{"compound": "Mg3(SO4)2(OH)2", "space_group": "P43212", "method": "ML-r2SCAN and HSE06", "RI": 1.538}
{"compound": "triclinic BaSrCaGe2O7", "space_group": "#2", "method": "ML-DFT (r2SCAN)", "RI": 1.77}
{"compound": "orthorhombic FrEuCl3", "space_group": "#62", "method": "ML-r2SCAN+rVV10 and HSE06", "RI": 1.639}
{"compound": "Na2TiO3", "space_group": "Cmcm", "method": "ML-DFT (r2SCAN)", "RI": 1.77}
{"compound": "monoclinic YBiSb2O8", "space_group": "#13", "method": "ML-hybrid DFT (HSE06)", "RI": 2.08}
{"compound": "rhombohedral Ga7S10", "space_group": "#155", "method": "ML-hybrid DFT (HSE06)", "RI": 2.26}
{"compound": "orthorhombic Zn3Cr2Cd3S6O6", "space_group": "#33", "method": "ML-DFT (r2SCAN)", "RI": 2.37}
{"compound": "monoclinic Sr2HgO2Cl2", "space_group": "#3", "method": "ML-HSEsol, of the electrons alone, at long wavelengths", "RI": 1.80}
{"compound": "orthorhombic Ca3DyGa3O9", "space_group": "#55", "method": "ML-hybrid DFT (HSE06)", "RI": 1.86}
{"compound": "Fe2WO6", "space_group": "P2/c", "method": "ML-r2SCANh, of the electrons alone, at long wavelengths", "RI": 2.47}
{"compound": "monoclinic Sm2SrTiO6", "space_group": "#14", "method": "ML-r2SCAN+U, of the electrons alone, at long wavelengths", "RI": 2.09}
{"compound": "rhombohedral Sr4HfO6", "space_group": "#167", "method": "ML-hybrid DFT (HSE06)", "RI": 1.88}
{"compound": "Cs3GaO3", "space_group": "C2/m", "method": "ML-hybrid DFT (HSE06)", "RI": 1.76}
{"compound": "In2(TiN2)3", "space_group": "Cm", "method": "ML-DFT (r2SCAN)", "RI": 3.15}
{"compound": "rhombohedral BiNb3(AsO4)6", "space_group": "#146", "method": "ML-DFT (r2SCAN)", "RI": 1.90}
{"compound": "PtGe3S8", "space_group": "R-3m", "method": "ML-hybrid DFT (HSE06)", "RI": 2.77}